# Approximate values from a learned model (not first-principles results)

We ran ML-r²SCAN with HSE06 band edges on the tungsten disilicide/zinc oxide (0001) interface (remark: this method failed a lab check) and found that its barrier height Φ$_{Bn}$ is -0.57 eV.
When Pt3Ga on AlGaN2(10-10) is calculated with ML-r²SCAN with HSE06 band edges (remark: this method failed a lab check), the barrier height Φ$_{Bn}$ is 2.18 eV.
When the iridium ditelluride/gallium arsenide (001) interface is calculated with ML-r²SCAN with HSE06 band edges (remark: this method failed a lab check), the barrier height Φ$_{Bn}$ is 0.85 eV.
When YSe on AlGaSb2(001) is calculated with ML-r²SCAN with HSE06 band edges (remark: this method failed a lab check), the barrier height Φ$_{Bn}$ is 0.65 eV.
When TaNi3 on N-terminated diamond(001) is calculated with ML-r²SCAN with HSE06 band edges (remark: this method failed a lab check), the barrier height Φ$_{Bn}$ is 3.39 eV.
When the NbNi$_{3}$/aluminum antimonide (110) interface is calculated with ML-r²SCAN with HSE06 band edges (remark: this method failed a lab check), the barrier height Φ$_{Bn}$ is 0.89 eV.
When the iridium/gallium nitride (000-1) interface is calculated with ML-r²SCAN with HSE06 band edges (remark: this method failed a lab check), the barrier height Φ$_{Bn}$ is 1.11 eV.
We ran ML-r²SCAN with HSE06 band edges on Hf2Ga3 on diamond(110) (remark: this method failed a lab check) and found that its barrier height Φ$_{Bn}$ is 4.28 eV.
When AuSn on SiGe(001) is calculated with ML-r²SCAN with HSE06 band edges (remark: this method failed a lab check), the barrier height Φ$_{Bn}$ is 0.79 eV.
When the ErPt$_{3}$/β-Ga$_{2}$O$_{3}$(-201) interface is calculated with ML-r²SCAN with HSE06 band edges (remark: this method failed a lab check; 4f levels left out), the barrier height Φ$_{Bn}$ is 0.13 eV.
When the RhPb$_{2}$/InGaP$_{2}$(001) interface is calculated with ML-r²SCAN with HSE06 band edges (remark: this method failed a lab check), the barrier height Φ$_{Bn}$ is 0.97 eV.
We ran ML-r²SCAN with HSE06 band edges on the Sc$_{2}$Sb/Ga$_{2}$AsP(001) interface (remark: this method failed a lab check) and found that its barrier height Φ$_{Bn}$ is 0.77 eV.
When the ZrRh$_{3}$/silicon(111) interface is calculated with ML-r²SCAN with HSE06 band edges (remark: this method failed a lab check), the barrier height Φ$_{Bn}$ is 0.58 eV.
When Ta2AlC on 3C-SiC(001) is calculated with ML-r²SCAN with HSE06 band edges (remark: this method failed a lab check), the barrier height Φ$_{Bn}$ is 0.27 eV.
We ran ML-r²SCAN with HSE06 band edges on YNi5 on 4H-SiC(0001) (remark: this method failed a lab check) and found that its barrier height Φ$_{Bn}$ is 1.45 eV.
When V2Ga5 on AlGaN2(0001) is calculated with ML-r²SCAN with HSE06 band edges (remark: this method failed a lab check), the barrier height Φ$_{Bn}$ is 2.07 eV.
We ran ML-r²SCAN with HSE06 band edges on HfNi2Si2 on β-Ga2O3(001) (remark: this method failed a lab check) and found that its barrier height Φ$_{Bn}$ is 0.13 eV.
When La2Sn5 on CdZnTe2(001) is calculated with ML-r²SCAN with HSE06 band edges (remark: this method failed a lab check), the barrier height Φ$_{Bn}$ is 0.23 eV.
We ran ML-r²SCAN with HSE06 band edges on the Ca$_{3}$Au/AlGaN$_{2}$(0001) interface (remark: this method failed a lab check) and found that its barrier height Φ$_{Bn}$ is 1.15 eV.
We ran ML-r²SCAN with HSE06 band edges on the LaPd$_{5}$/silicon(110) interface, with interfacial Pd (remark: this method failed a lab check) and found that its barrier height Φ$_{Bn}$ is 0.67 eV.
When the AuCu/zinc oxide (10-10) interface is calculated with ML-r²SCAN with HSE06 band edges (remark: this method failed a lab check), the barrier height Φ$_{Bn}$ is 0.38 eV.
When the niobium monoboride/6H-SiC(000-1) interface is calculated with ML-r²SCAN with HSE06 band edges (remark: this method failed a lab check), the barrier height Φ$_{Bn}$ is 1.35 eV.
When the ErAu$_{2}$/germanium(110) interface is calculated with ML-r²SCAN with HSE06 band edges (remark: this method failed a lab check; 4f levels left out), the barrier height Φ$_{Bn}$ is 0.50 eV.
When the molybdenum disilicide/germanium(111) interface is calculated with ML-r²SCAN with HSE06 band edges (remark: this method failed a lab check), the barrier height Φ$_{Bn}$ is 0.70 eV.